ML-r2SCAN+U gives Li3Co2(PO4)3 [R-3] a hydrostatic bulk modulus of 107 GPa.
ML-r2SCAN gives BaCu2InZr2 [Cmcm] a hydrostatic bulk modulus of 60 GPa.
ML-r2SCAN gives NbPd2Ga [Pm] a hydrostatic bulk modulus of 178 GPa.
ML-r2SCAN predicts that HfTa2Mn3 [P4/mmm] has a hydrostatic bulk modulus of 219 GPa.